Mo2N(001) on a BaCu2O2(001) substrate was studied in ML-r²SCAN+rVV10 with HSE06 band edges (remark: this method failed a lab check), where its electron barrier equals 0.5 eV. RbTmO2(0001) deposited on CuAlS2(101) was studied in ML-r²SCAN+rVV10 with HSE06 band edges (remark: 4f levels left out), where its valence offset (film less substrate) equals 2.0 eV. Within ML-r²SCAN+rVV10 with HSE06 band edges, Cu(111) on TiO2(100) (rutile structure) is found to have an electron barrier of 0.3 eV. Within ML-r²SCAN+rVV10, LaSb5O12(10-11)/Pr4Sb2O(001) (I4/mmm) (remark: this method failed a lab check) is found to have a work of separation of 2.2 J/m². Within ML-DFT (r2SCAN), Y2Fe14Co3 (space group R-3m) is found to have a shear modulus of 70 GPa. Within ML-DFT (r2SCAN), Hf2CoLiO6 (space group C2/c) is found to have a hole mass of 9 m_e. Within ML-HSE06+SOC, an InxGa1−xP (x = 0.1875)/In0.4375Ga0.5625As0.125P0.875 heterostructure (substrate: GaAs(001)) (remark: this method failed a lab check) is found to have a hole barrier from the first layer into the second of 0.0 eV. Within ML-r²SCAN+U, NiY2B4S5O5 (space group Pmm2) (remark: without LO-TO splitting) is found to have a highest zone-center phonon frequency of 1466 cm⁻¹. Sc2Ge6Te12Pb (space group P21) was studied in ML-r²SCAN+rVV10, where its formation energy equals -0.4 eV per atom. Be4SiO3N2 (space group Cmc21) (at 300 K) was studied in ML-DFT (r2SCAN), where its isotopically pure lattice thermal conductivity equals 93 W/(m K). Within ML-hybrid DFT (HSE06), Ta3TiN6 (space group P-6m2) is found to have a predicted band gap of 0.0 eV. CaO(100) deposited on Ge2As2Te5(0001) was studied in ML-r²SCAN+rVV10 with HSE06 band edges, where its valence offset (film less substrate) equals -0.9 eV.